Estimates, from a fitted model

Columns: ML-estimated energy gap [eV]; ML-estimated formation enthalpy [eV atom⁻¹]
Ca1 Gd2 O4 is 5.30 -3.62
Al0.9Ga0.1Sb is 1.53 -0.26
Ga₆Te₁₀Pb₀.₉Al₀.₁ is 1.05 -0.49
CdInAs₀.₃P₀.₇Se is 1.25 -0.51
Al₀.₂₉La₁.₇₁O₃ is 5.60 -3.74
Zn₃Cd₀.₂₅Cu₀.₇₅O₄ is 2.62 -1.55
Bi1 Li3 S3 is 1.99 -1.06
Ba3Se3O8F is 4.51 -2.23
Ge3AsAlTe6 is 0.71 -0.27
Mg₀.₉₉Cd₀.₀₁S is 5.34 -1.73
tetragonal As1 Ba1 Li1 S4 [I4̄] is 2.75 -1.18
SmSBr is 3.10 -2.32
As1 Ge1 K1 is 0.88 -0.41
Cl10 Hg6 Sb4 Se1 Tl2 is 2.22 -0.70
Ce3 O7 Te1 is 2.86 -3.12
AlSnAsO2 is 1.41 -1.76
Ag1 Ca1 Dy1 S3 is 2.68 -1.82
Hg₀.₉₅Ga₀.₀₅P₀.₀₅O₀.₉₅ is 2.32 -0.75
YbTa0.96V0.04O4 is 4.58 -3.50
K2 Pr2 Sb2 Se9 is 1.42 -1.14
hexagonal Zn₀.₉₈In₀.₀₂O [P6₃mc] is 3.23 -1.81
As2 Be3 is 1.33 -0.28
Mo1 S8 Se2 is 1.74 -0.23
Cd₄As₁.₇P₀.₃Br₃ is 1.92 -0.62
Ca3 O13 P4 is 7.91 -2.99
Dy₂Ni₂S₁.₉Se₀.₁O₃ is 1.39 -2.28
Lu7 Rb1 Se11 is 1.82 -1.99
Ca₃.₈Sr₀.₂LaNd₃O₁₀ is 5.11 -3.51
Ag2 Rb1 S6 Te1 is 2.05 -0.32
S1 Se1 Sn2 is 0.96 -0.49
As1 Rb3 S11 Sb2 is 2.19 -0.60
F0.7V0.3C is 2.11 -1.03